Compound	Method	Remark	Interfacial work of separation [J/m2]
cubic SrHg(111) on a cubic PbTe(111) substrate	ML-r2SCAN+rVV10	this method failed a lab check	1.3
MgCu2-type ScNi₂(110) on a cubic Rb₃AuO(100) substrate	ML-r2SCAN+rVV10	this method failed a lab check	1.9
tetragonal TaAs(001) on a rhombohedral ScBO₃(101̄4) substrate	ML-r2SCAN+rVV10	this method failed a lab check	1.7
cubic HfN(100) on a β-Co(110) substrate	ML-r2SCAN+rVV10	this method failed a lab check	3.1